Estimated by a model fitted to DFT

At the ML-predicted HSE06 level, substitutional palladium adjacent to substitutional germanium in silicon-I shows a binding energy for Fermi energy at the valence band edge (positive = bound) of 0.04 eV.
According to ML-HSE06, a silicon atom occupying a zirconium lattice site adjacent to a germanium atom occupying a zirconium lattice site in monoclinic zirconium dioxide (P2₁/c) has a binding energy for Ge(Zr)[2-] + Si(Zr)[-] → (Ge(Zr)-Si(Zr))[3-] (positive = bound) of 0.13 eV.
At the estimated r2SCAN level, diffusion of gallium-site carbon via gallium vacancies in gallium(III) oxide (C2/m) (β-phase, q = -2) shows a migration barrier of 2.95 eV.
At the ML-predicted HSE06 level, a lithium interstitial adjacent to a lithium interstitial in wurtzite gallium(III) nitride shows a binding energy for Liᵢ[+] + Liᵢ[+] → (Liᵢ-Liᵢ)[2+] (positive = bound) of -0.29 eV.
According to ML-estimated HSE06, a chromium interstitial adjacent to a fluorine atom occupying a carbon lattice site in 4H-silicon carbide has a binding energy for F(C)[+] + Crᵢ[0] → (F(C)-Crᵢ)[+] (positive = bound) of 1.97 eV.
According to estimated HSE06, an yttrium atom occupying a silicon lattice site adjacent to a lithium atom occupying a silicon lattice site in β-silicon nitride has a binding energy for Li(Si)[-] + Y(Si)[-] → (Li(Si)-Y(Si))[2-] (positive = bound) of 0.53 eV.
At the ML-estimated HSE06 level, a fluorine atom occupying an oxygen lattice site adjacent to a calcium atom occupying an aluminum lattice site in corundum (aluminum oxide) shows a binding energy for Ca(Al)[-] + F(O)[+] → (Ca(Al)-F(O))[0] (positive = bound) of 0.96 eV.
At the ML-HSE06 level, an oxygen vacancy adjacent to a selenium atom occupying an oxygen lattice site in hafnia (Pca2₁) shows a binding energy for Se(O)[-] + V(O)[2-] → (Se(O)-V(O))[3-] (positive = bound) of 0.88 eV.
At the surrogate HSE06 level, a beryllium interstitial adjacent to a carbon atom occupying an oxygen lattice site in cassiterite (stannic oxide) shows a binding energy for neutral defects (positive = bound) of 2.51 eV.
At the surrogate HSE06 level, a titanium atom occupying a zirconium lattice site adjacent to a calcium atom occupying a hafnium lattice site in ordered Hf₀.₅Zr₀.₅O₂ (Pc) (an ordered alloy) shows a binding energy for Fermi level at the host's own trapped hole's level (positive = bound) of 0.41 eV.
At the surrogate HSE06 level, a chromium interstitial adjacent to a titanium atom occupying a gallium lattice site in cubic gallium(III) arsenide shows a binding energy for Fermi energy at the valence band edge (positive = bound) of -0.2 eV.
At the estimated HSE06 level, a nitrogen-on-boron antisite defect adjacent to a gallium atom occupying a nitrogen lattice site in h-boron nitride (P6₃/mmc) (remark: shallow levels aren't counted) shows a (2+/+) thermodynamic transition level above the valence band edge of 0.76 eV.
At the ML-estimated HSE06 level, a potassium interstitial adjacent to a fluorine interstitial in alpha-quartz silicon dioxide (P3₂21) (remark: shallow levels aren't counted) shows a (0/2-) thermodynamic transition level above the valence band edge of 7.41 eV.
According to ML-estimated HSE06, a titanium atom occupying a boron lattice site adjacent to a calcium atom occupying a boron lattice site in cubic boron arsenide (F-43m) has a binding energy for Ca(B)[-] + Ti(B)[0] → (Ca(B)-Ti(B))[-] (positive = bound) of 0.13 eV.
At the surrogate HSE06 level, K on W's site next to interstitial Mn in 2H-WS2 (P63/mmc) shows a binding energy for K(W)[-] + Mnᵢ[+] → (K(W)-Mnᵢ)[0] (positive = bound) of 2.22 eV.
According to estimated HSE06, Li on Zn's site next to Zr on Zn's site in wurtzite ZnO (P63mc) has a binding energy for Li(Zn)[-] + Zr(Zn)[2+] → (Li(Zn)-Zr(Zn))[+] (positive = bound) of 1.11 eV.
According to estimated HSE06, Te on O's site next to interstitial Li in anatase TiO2 (I41/amd) (remark: shallow levels aren't counted) has a (3+/+) thermodynamic transition level above the valence band edge of 1.96 eV.
According to estimated HSE06, Cl on O's site next to interstitial Mn in α-quartz GeO2 (P3121) has a binding energy for Cl(O)[+] + Mnᵢ[+] → (Cl(O)-Mnᵢ)[2+] (positive = bound) of -0.78 eV.
At the estimated r2SCAN level, C migration by the interstitial mechanism in In2O3 (Ia-3) (bixbyite, charge +2) shows a migration barrier of 1.58 eV.
According to ML-predicted HSE06, substitutional platinum adjacent to substitutional beryllium in diamond (carbon) has a binding energy for Be(C)[2-] + Pt(C)[0] → (Be(C)-Pt(C))[2-] (positive = bound) of 1.46 eV.
According to ML-estimated HSE06, Ta migration by the interstitial mechanism in Cu2O (Pn-3m) (cuprite, charge +5) has a migration barrier of 1.37 eV.
At the surrogate HSE06 level, an oxygen interstitial adjacent to a manganese atom occupying an aluminum lattice site in w-aluminum nitride shows a binding energy for neutral defects (positive = bound) of 0.86 eV.